Estimated by a model fitted to DFT

cubic iron rhodium (100) on a trigonal CaZn2As2 (0001) substrate / ML-estimated r2SCAN+rVV10 (remark: this method failed a lab check: work of separation) / work of separation: 2.2 J/m²
tetragonal thallium indium diselenide (110) on a rhombohedral RbTbSe2 (10-11) substrate / ML-estimated r2SCAN+rVV10 / work of separation: 0.4 J/m²
hexagonal pentatitanium trisilicide (0001) on an orthorhombic copper germanium telluride (101) substrate / ML-estimated r2SCAN+rVV10 / work of separation: 3.2 J/m²
tetragonal tin (110) on a tetragonal Hf3Si2 (110) substrate / ML-estimated r2SCAN+rVV10 / work of separation: 3.1 J/m²
cubic YRh2 (111) on a rhombohedral Ba2PCl (01-12) substrate / ML-estimated r2SCAN+rVV10 (remark: this method failed a lab check: work of separation) / work of separation: 1.8 J/m²
orthorhombic Ta5B6 (010) on an orthorhombic red lead (100) substrate / ML-estimated r2SCAN+rVV10 (remark: this method failed a lab check: work of separation) / work of separation: 2.9 J/m²
orthorhombic Nb3B4 (001) on a cubic thorium monotelluride (110) substrate / ML-estimated r2SCAN+rVV10 / work of separation: 2.8 J/m²
I-42m Ag2ZnSnS4(001) on I-42m Cu2CdSnS4(001) / ML-estimated r2SCAN+rVV10 / work of separation: 1 J/m²
hexagonal Hf5Ge3 (10-10) on a tetragonal copper gallium diselenide (110) substrate / ML-estimated r2SCAN+rVV10 (remark: this method failed a lab check: work of separation) / work of separation: 2.5 J/m²
cubic silver (111) on a tetragonal NbIr (110) substrate / ML-estimated r2SCAN+rVV10 / work of separation: 3 J/m²
cubic V3Ge (110) on a cubic ZrRu (110) substrate / ML-estimated r2SCAN+rVV10 / work of separation: 4.5 J/m²
trigonal magnesium bromide (0001) on a hexagonal InGaO3 (0001) substrate / ML-estimated r2SCAN+rVV10 / work of separation: 0.2 J/m²
cubic FeNi3 (110) on a monoclinic magnesium tungstate (110) substrate / ML-estimated r2SCAN+rVV10 (remark: this method failed a lab check: work of separation) / work of separation: 1.5 J/m²
hexagonal Pm (0001) on a cubic lithium antimonide (110) substrate / ML-estimated r2SCAN+rVV10 (remark: this method failed a lab check: work of separation) / work of separation: 1.3 J/m²
tetragonal platinum manganese (101) on a tetragonal Gd2BiO2 (001) substrate / ML-estimated r2SCAN+rVV10 / work of separation: 2.8 J/m²
P4132 Nb3Al2C(110) on Fm-3m SrF2(110) / ML-estimated r2SCAN+rVV10 (remark: this method failed a lab check: work of separation) / work of separation: 0.9 J/m²